Tl2Te5O13 [P-1], Tl_i migration, ion charge: 2, path: the easiest by ML-r2SCAN+U on a learned potential's paths => Em 0.73 eV